Estimates, from a fitted model

Table. ML-estimated shear modulus [GPa].
Ba0.42Ni4Sb5.17Sn6.83: 43.7
KInN2O7: 13.4
ZrBr1.182I0.788: 17.8
EuCo1.82Ni0.18As2: 41.9
TeBr4: 5.6
TmFeSnH9: 31.0
Li3GdO3: 66
hexagonal C1.8Ni0.35Ti3W0.75 (P63/mmc, No. 194): 111
Be0.6Al0.4: 69
TbTi3TeS4: 46.5
Y0.99Ca0.01CrO3: 107
FeI: 11.5
cubic Zr0.2Ti0.8N0.935 (Fm-3m, No. 225): 181
LiYCl4: 11.1
Ni0.885Sn0.0952Ge0.0168O0.0018: 76
SeF6: 4.27
LiF2: 19.0
Cs4As23: 9.9
Y4Sn3: 36.7
CrS2: 44.7
orthorhombic NaFe0.5Cu0.5As (Ibam, No. 72): 21.7
B2Co9Sn: 76
EuBi: 19.5
Na0.99Li0.01Br: 11.5
Ho3Ge2Ni6: 59
Zn0.06Mg1.94Si0.44Sn0.55Bi0.01: 37.6
Rb3BiS3: 8.4
TaPFe2O8: 53
Cd3MgTa2O9: 66
Gd2Co2Sb: 37.9
RbPd13: 45.0
TaCuNi: 79